Estimated by a model fitted to DFT

niobium(111) [Im-3m] on a holmium nitride (100) [Fm-3m] substrate by surrogate r2SCAN+rVV10 (remark: this method failed a lab check: work of separation) -> work of separation 2.67 J/m²